At the ML-HSE06 with spin–orbit coupling level, the junction between InxGa1−xAs (x = 0.4375) and GaAs on AlSb(001) (remark: this method failed a lab check) shows a valence band offset E_v(first layer) − E_v(second layer) of -0.14 eV.

According to ML-HSE06 with spin–orbit coupling, the junction between HgxMg1−xS (x = 0.6875) and InAs on GaSb(001) (remark: this method failed a lab check) has a valence band offset E_v(first layer) − E_v(second layer) of -0.73 eV.

According to ML-HSE06 with spin–orbit coupling, GaAs/AlAs0.5Sb0.5 on In0.75Al0.25As(001) (remark: this method failed a lab check) has a valence band offset E_v(first layer) − E_v(second layer) of 0.32 eV.

According to ML-HSE06 with spin–orbit coupling, the junction between In0.125Ga0.875As0.1875P0.8125 and AlxGa1−xP (x = 0.9375) on InP(110) (remark: this method failed a lab check) has a valence band offset E_v(first layer) − E_v(second layer) of 0.52 eV.

According to ML-HSE06 with spin–orbit coupling, the junction between Cd0.4375Mg0.5625S0.8125Te0.1875 and In0.5625Ga0.4375As0.9375Sb0.0625 on InP(001) (remark: this method failed a lab check) has a valence band offset E_v(first layer) − E_v(second layer) of -1.23 eV.

At the ML-HSE06 with spin–orbit coupling level, In0.125Al0.5Ga0.375Sb/InAs0.5625P0.4375 on GaSb(001) (remark: this method failed a lab check) shows a valence band offset E_v(first layer) − E_v(second layer) of 0.54 eV.

According to ML-HSE06 with spin–orbit coupling, the junction between GaAs1−xSbx (x = 0.4375) and GaAs on GaP(001) (remark: this method failed a lab check) has a valence band offset E_v(first layer) − E_v(second layer) of 0.65 eV.

At the ML-HSE06 with spin–orbit coupling level, the junction between InAs and InP1−xSbx (x = 0.3125) on GaSb(001) (remark: this method failed a lab check) shows a valence band offset E_v(first layer) − E_v(second layer) of -0.12 eV.

According to ML-HSE06 with spin–orbit coupling, the junction between GaP1−xSbx (x = 0.625) and AlxGa1−xAs (x = 0.0625) on GaAs(110) (remark: this method failed a lab check) has a valence band offset E_v(first layer) − E_v(second layer) of 0.71 eV.

According to ML-HSE06 with spin–orbit coupling, In0.0625Al0.6875Ga0.25N/GaN on AlN(0001) (remark: this method failed a lab check) has a valence band offset E_v(first layer) − E_v(second layer) of -0.49 eV.

According to ML-HSE06 with spin–orbit coupling, the junction between AlAs1−xPx (x = 0.375) and Al0.3125Ga0.6875As0.8125P0.1875 on GaAs(001) (remark: this method failed a lab check) has a valence band offset E_v(first layer) − E_v(second layer) of -0.47 eV.

At the ML-HSE06 with spin–orbit coupling level, the junction between AlSb and InxAl1−xAs (x = 0.625) on InP(001) (remark: this method failed a lab check) shows a valence band offset E_v(first layer) − E_v(second layer) of 0.64 eV.

According to ML-HSE06 with spin–orbit coupling, the junction between InxGa1−xAs (x = 0.4375) and Al0.4375Ga0.5625As0.75P0.25 on GaAs(001) (remark: this method failed a lab check) has a valence band offset E_v(first layer) − E_v(second layer) of 0.49 eV.

At the ML-HSE06 with spin–orbit coupling level, the junction between In0.5Ga0.5As0.5625P0.4375 and In0.375Al0.25Ga0.375As0.125P0.875 on GaAs(001) (remark: this method failed a lab check) shows a valence band offset E_v(first layer) − E_v(second layer) of 0.44 eV.

According to ML-HSE06 with spin–orbit coupling, the junction between InP and GaP1−xSbx (x = 0.375) on GaAs(001) (remark: this method failed a lab check) has a valence band offset E_v(first layer) − E_v(second layer) of -0.55 eV.

According to ML-HSE06 with spin–orbit coupling, the junction between ZnS1−xSex (x = 0.8125) and AlAs on InAs(001) (remark: this method failed a lab check) has a valence band offset E_v(first layer) − E_v(second layer) of -0.41 eV.

At the ML-HSE06 with spin–orbit coupling level, the junction between In0.25Al0.3125Ga0.4375N and CdxZn1−xO (x = 0.0625) on Mg0.375Zn0.625O(0001) (remark: this method failed a lab check) shows a valence band offset E_v(first layer) − E_v(second layer) of -0.11 eV.

At the ML-HSE06 with spin–orbit coupling level, the junction between InxGa1−xAs (x = 0.4375) and ZnSe1−xTex (x = 0.5625) on GaAs(110) (remark: this method failed a lab check) shows a valence band offset E_v(first layer) − E_v(second layer) of 0.30 eV.

At the ML-HSE06 with spin–orbit coupling level, the junction between InxGa1−xAs (x = 0.8125) and GaAs on InSb(001) (remark: this method failed a lab check) shows a valence band offset E_v(first layer) − E_v(second layer) of -0.25 eV.

According to ML-HSE06 with spin–orbit coupling, the junction between In0.625Al0.375As0.625Sb0.375 and Hg0.25Zn0.375Cd0.1875Mg0.1875Se on InP(001) (remark: this method failed a lab check) has a valence band offset E_v(first layer) − E_v(second layer) of 1.14 eV.

At the ML-HSE06 with spin–orbit coupling level, the junction between GaSb and AlxGa1−xSb (x = 0.875) on InP(001) (remark: this method failed a lab check) shows a valence band offset E_v(first layer) − E_v(second layer) of 0.41 eV.

According to ML-HSE06 with spin–orbit coupling, the junction between In0.3125Ga0.6875As0.75Sb0.25 and InxAl1−xAs (x = 0.5) on In0.375Al0.625As(001) (remark: this method failed a lab check) has a valence band offset E_v(first layer) − E_v(second layer) of 0.59 eV.

At the ML-HSE06 with spin–orbit coupling level, the junction between InAs and InxAl1−xAs (x = 0.8125) on In0.875Al0.125As(001) (remark: this method failed a lab check) shows a valence band offset E_v(first layer) − E_v(second layer) of 0.12 eV.

At the ML-HSE06 with spin–orbit coupling level, MgS0.5625Se0.4375/Cd0.375Mg0.625Se on InP(001) (remark: this method failed a lab check) shows a valence band offset E_v(first layer) − E_v(second layer) of -0.60 eV.